Properties predicted by machine learning for known or invented materials

When ordered Cd$_{0.5}$Zn$_{0.5}$CoF$_4$ (Cmmm, No. 65) is calculated with ML-r2SCAN+U, the hole effective mass is 16 mₑ.
We ran ML-r2SCAN+U on indium aluminum titanium oxide (InAl$_2$TiO$_6$) (Pna2$_1$, No. 33) and found that its hole effective mass is 18 mₑ.
We ran ML-r2SCAN+U on iron ruthenium oxide (Fe$_2$Ru$_4$O$_{11}$) (P2$_1$/c, No. 14) and found that its hole effective mass is 4 mₑ.
When barium yttrium fluoride (Ba$_2$YF$_8$) (P1, No. 1) is calculated with ML-DFT (r2SCAN), the hole effective mass is 11 mₑ.
When V$_2$In$_4$Fe$_8$BaO$_{24}$ (P$\bar{3}$m1, No. 164) is calculated with ML-r2SCAN+U, the hole effective mass is 3 mₑ.
When bismuth indium sulfide (BiInS$_3$) (Pnma, No. 62) is calculated with ML-DFT (r2SCAN), the hole effective mass is 1.5 mₑ.
When barium lanthanum sodium sulfide (Ba$_2$LaNa$_5$S$_6$) (P2$_1$, No. 4) is calculated with ML-DFT (r2SCAN), the hole effective mass is 2.0 mₑ.
We ran ML-DFT (r2SCAN) on InLiTeS (I2$_1$2$_1$2$_1$, No. 24) and found that its hole effective mass is 0.7 mₑ.
When B$_3$N$_3$H$_6$Cl$_6$ (Pnma, No. 62) is calculated with ML-r2SCAN+rVV10, the hole effective mass is 5 mₑ.
When CuGeF4 (I4/mcm) is calculated with ML-DFT (r2SCAN), the hole effective mass is 5 mₑ.
When MnNaSb$_4$S$_2$O$_{15}$ (Cc, No. 9) is calculated with ML-DFT (r2SCAN), the hole effective mass is 7 mₑ.
When cerium zirconium oxide (Ce$_4$ZrO$_{10}$) (R$\bar{3}$m, No. 166) is calculated with ML-DFT (r2SCAN), the hole effective mass is 2.0 mₑ.